Machine-learning estimates, not calculations

1. monoclinic HfO2, lutetium replacing a hafnium atom paired with a vacancy on the hafnium site: ML-predicted HSE06 binding energy (positive if they attract) (Fermi level at mid-gap) -0.67 eV
2. zinc-blende CdTe, F substituting Te and migrating via a Te vacancy [-1]: estimated r2SCAN kinetic barrier to long-range diffusion 1.67 eV
3. α-quartz SiO2 [P3221], O_Si-Cu_i complex: ML-estimated HSE06 energy released by the reaction O_Si(+1) + Cu_i(+1) → O_Si–Cu_i(+2) 0.47 eV
4. HfSiO4 [I41/amd], P_O substitutional defect directly beside Cd at a site normally held by Hf: ML-predicted HSE06 binding energy (positive if they attract) (Fermi level at mid-gap) -0.06 eV
5. α-Al2O3, Ti on the Al sublattice in the first coordination shell of substitutional W on the Al site: ML-predicted HSE06 (remark: shallow levels aren't counted) transition level above valence band (+2/+1) 3.55 eV
6. β-Ga2O3, extra Ni atom between lattice sites adjacent to the Zn-on-Ga substitution: ML-predicted HSE06 pair binding energy (Zn_Ga(0) + Ni_i(+2) → Zn_Ga–Ni_i(+2)) 0.55 eV
7. HfZrO4 [Pc], K_i interstitial beside Sr on the Hf site, an ordered alloy: ML-estimated HSE06 (remark: shallow levels aren't counted) ε(+1/-1) − E_V 1.11 eV
8. hexagonal La2O3, nearest-neighbor pair of Y on the La site and a W atom occupying a La site: estimated HSE06 neutral binding energy 0.13 eV
9. fluorite CaF2, nearest-neighbor pair of a vacancy on the fluorine site and molybdenum in place of one calcium atom: estimated HSE06 (remark: shallow levels aren't counted) -1/-2 level below the conduction band minimum 0.79 eV
10. zinc-blende GaAs, I at a site normally held by As adjacent to the Co_i defect: ML-predicted HSE06 charge-neutral pair binding energy 0.16 eV
11. monoclinic ZrO2, substitutional P on the Zr site adjacent to a single Si atom replacing Zr: ML-predicted HSE06 neutral complex dissociation energy 0.7 eV
12. wurtzite GaN, nearest-neighbor pair of a V_N vacancy and magnesium substituting for gallium: estimated HSE06 (remark: shallow levels aren't counted) transition level above valence band (+2/0) 0.77 eV